Surrogate-model predictions (not calculations):

## (100)-oriented Sn2B2O5 surface (P1, no. 1)
ML-r2SCAN results
ionization potential: 5.56 eV